Every entry in this file is a machine-learned estimate of what the listed functional would return, not a calculated or measured result. Some random noise has been added.

The surrogate HSE06 functional places the pair binding energy for rhombohedral LaAlO3 containing a vacancy left by a missing Al atom and Re substituting for Al as nearest neighbours (remark: all defects neutral) at 2.0 eV.
Modelling the O vacancy in Cu2O after capturing an interstitial Cr atom with surrogate HSE06, one finds that the binding energy (drop in energy from two distant neutral defects to one neutral pair) is 1.3 eV.
The surrogate HSE06 functional places the complex binding energy (sum of the two neutral formation energies minus that of the neutral pair) for the Al_In substitutional defect in the first coordination shell of Sb substituting for O in In2O3 at 0.5 eV.
We report the surrogate HSE06 binding energy (neutral pair relative to its separate neutral parts, positive if bound) for Zr at a site normally held by Al next to one Pd atom in an interstitial position in Al2O3 (C2/m) as 1.40 eV.
The surrogate HSE06 value of the defect-pair binding energy for the Hf_i defect immediately neighbouring one vanadium atom in an interstitial position in SiO2 (P3221) (remark: all defects neutral) is about 1.3 eV.
The entry for substitutional O on the C site as a nearest neighbour of an interstitial Ni atom in SiC (F-43m) (remark: all defects neutral) records the surrogate HSE06 binding energy as about 2.07 eV.
In this work, the binding energy (energy released when two neutral defects form a neutral pair) for interstitial Nb adjacent to substitutional Ru on the Y site in Y2O3 (Ia-3) at the surrogate HSE06 level is 4.6 eV.
In this work, the defect-pair binding energy for the Cd_Al substitutional defect directly beside the V_Al defect in θ-Al2O3 (remark: all defects neutral) at the surrogate HSE06 level is 1.99 eV.
The surrogate HSE06 result for the binding energy (neutral pair relative to its separate neutral parts, positive if bound) of the first-neighbour pair formed by Si substituting for O and Sc at a site normally held by Zr in ZrO2 is 1.2 eV.
The entry for a single B atom replacing Mo adjacent to the S-on-Se substitution in monolayer MoSe2 records the surrogate HSE06 binding energy (separated minus paired, all defects neutral) as 0.1 eV.
The surrogate HSE06 value of the binding energy (energy released when two neutral defects form a neutral pair) for one Ag atom in an interstitial position with Ag substituting for Si as its nearest neighbour in HfSiO4 (I41/amd) is about 6.2 eV.
[surrogate HSE06] The neutral binding energy (referenced to the two isolated neutral defects, positive if pairing is favoured) for the 1NN complex of interstitial Fe with Co at an interstitial site in fluorite CeO2 is 1.3 eV.
The neutral-pair binding energy that surrogate HSE06 assigns to Ru on the Cu sublattice with Pd at an interstitial site as its nearest neighbour in Cu2O (Pn-3m) is 1.3 eV.
When the first-neighbour pair formed by a single Se atom replacing O and a single La atom replacing Ti in tetragonal SrTiO3 is treated with surrogate HSE06, the neutral-pair binding energy (positive when the pair is more stable than its separate neutral parts) is 0.01 eV.
For the first-neighbour pair formed by a single Re atom replacing Ti and interstitial F in SrTiO3 (I4/mcm), we find the surrogate HSE06 association energy (energy released on pairing, with all species neutral) to be 1.7 eV.
For Ba on the Si sublattice in the first coordination shell of Ge substituting for Si in 3C-SiC, the pair binding energy (neutral charge states, negative if unbound) expected from surrogate HSE06 is about 0.04 eV.
The entry for the 1NN complex of Pd at a site normally held by Cd with substitutional C on the Te site in zinc-blende CdTe (remark: all defects neutral) records the surrogate HSE06 defect-defect binding energy as about 1.1 eV.
